amorphous Si98La2 oxynitride with 52% N by ML-r2SCAN+rVV10 (remark: a learned potential made the glass) -> mass density 2.85 g/cm3
Nb2O5-GeO2 glass (molar ratio 34.2:65.8) by ML-r2SCAN+rVV10 (remark: a learned potential made the glass) -> mass density 3.90 g/cm3